Estimated by a model fitted to DFT

Task: estimate the ML-estimated r²SCAN+rVV10 result for the cubic Pd3Sn (111)/tetragonal Sn (100) interface.
Answer: interface separation energy 2 J/m^2

Q: What does ML-estimated r²SCAN+rVV10 give for the cubic ErSb (100)/cubic TiPtGe (110) interface (remark: this method failed a lab check: work of separation)?
A: The interface separation energy is 2 J/m^2.

Q: What does ML-estimated r²SCAN+rVV10 give for the zircon-type TaBO4 (110)/tetragonal Ba3In2O6 (001) interface?
A: The interface separation energy is 1 J/m^2.

Task: estimate the ML-estimated r²SCAN+rVV10 result for the hexagonal GaN (11-20)/cubic CsPbCl3 (110) interface.
Answer: interface separation energy 0.6 J/m^2

Q: What does ML-estimated r²SCAN+rVV10 give for the tetragonal MoO2 (101)/NaTl-type LiGa (111) interface?
A: The interface separation energy is 2.2 J/m^2.

Q: What does ML-estimated r²SCAN+rVV10 give for the body-centered tetragonal In (110)/chalcopyrite CuBS2 (101) interface (remark: this method failed a lab check: work of separation)?
A: The interface separation energy is 1.1 J/m^2.

Q: What does ML-estimated r²SCAN+rVV10 give for the bcc W (110)/cubic MgSe2 (110) interface (remark: this method failed a lab check: work of separation)?
A: The interface separation energy is 2.8 J/m^2.

Task: estimate the ML-estimated r²SCAN+rVV10 result for the cubic ScSb (100)/cubic Ge (110) interface (remark: this method failed a lab check: work of separation).
Answer: interface separation energy 1.1 J/m^2